* barium aluminum sulfide (Ba₂Al₈S₁₃) (space group Pm), S/Al site exchange, charge: 0: ML-r²SCAN energy to exchange two nearby atoms 4.25 eV
* intermetallic Pd₃In (space group Pm-3m), Pd/In site exchange, charge: 0: ML-r²SCAN energy to exchange two nearby atoms 1.17 eV
* intermetallic RhCu (space group P4/mmm), Rh/Cu site exchange, charge: 0: ML-r²SCAN energy to exchange two nearby atoms 0.19 eV
* Co5Cr (space group P-3m1), Co and Cr on each other's sites, charge: 0: ML-r²SCAN energy to exchange two nearby atoms -0.27 eV
* YRhSi (space group Pnma), Rh and Si on each other's sites, charge: 0: ML-r²SCAN energy to exchange two nearby atoms 2.17 eV
* intermetallic PmTh₂In (space group Cmcm), Pm/Th site exchange, charge: 0: ML-r²SCAN energy to exchange two nearby atoms -0.02 eV
* yttrium bismuth sulfide (Y₃BiS₆) (space group Ia-3), S/Y site exchange, charge: 0: ML-r2SCAN+rVV10 energy to exchange two nearby atoms 5.41 eV
* Ba₈CaMgMn₄Se₄O₁₂ (space group Pmm2), Ca/Ba site exchange, charge: 0: ML-r²SCAN energy to exchange two nearby atoms 0.14 eV
* dysprosium iridium oxide (Dy₆IrO₁₂) (space group R-3), Ir/Dy site exchange, charge: 0: ML-r²SCAN energy to exchange two nearby atoms 2.52 eV
* intermetallic Ca₂MgIn₆ (space group P-3m1), Ca/In site exchange, charge: 0: ML-r²SCAN energy to exchange two nearby atoms 0.92 eV
* Mn4V5Co4Mo5Os2 (space group C222), Os and V on each other's sites, charge: 0: ML-r²SCAN energy to exchange two nearby atoms -0.06 eV
* indium calcium oxide (InCaO₄) (space group Cmmm), In/Ca site exchange, charge: 0: ML-r2SCAN+U energy to exchange two nearby atoms 0.49 eV